Surrogate-model predictions

{"compound": "beta-Si3N4", "space_group": "P63/m", "system": "As_N-P_Si complex", "method": "estimated HSE06", "binding energy for As_N(0) + P_Si(-1) → As_N–P_Si(-1) [eV]": 1.73}
{"compound": "monoclinic HfO2", "system": "complex of Be at a Hf site and Sc on the Hf site", "method": "estimated HSE06", "binding energy of the neutral pair [eV]": 1.09}
{"compound": "β-Ga2O3", "system": "first-neighbour pair formed by Y at a site normally held by Ga and the Fe_Ga substitutional defect", "method": "ML-HSE06", "pair binding energy at total charge +1 [eV]": 0.19}
{"compound": "zinc-blende ZnSe", "system": "O_Se substitutional defect next to a single Cu interstitial", "method": "ML-estimated HSE06", "binding energy of the -1 complex [eV]": 0.41}
{"compound": "wurtzite GaN", "space_group": "P63mc", "system": "Li interstitial adjacent to a single La atom replacing Ga", "method": "ML-estimated HSE06", "Fermi-level-dependent binding energy at the conduction band's bottom [eV]": 0.19}
{"compound": "4H-SiC", "system": "As_Si-Mg_Si complex", "method": "ML-predicted HSE06", "binding energy for E_F pinned at the valence band's top [eV]": -0.15}
{"compound": "wurtzite AlN", "system": "Nb substituting for Al immediately neighbouring interstitial Cl", "method": "surrogate HSE06", "neutral binding energy [eV]": 2.2}
{"compound": "diamond-cubic Ge", "system": "1NN complex of Be at an interstitial site with a single Ge vacancy", "method": "estimated HSE06", "binding energy (positive if they attract) (between neutral defects) [eV]": 2.59}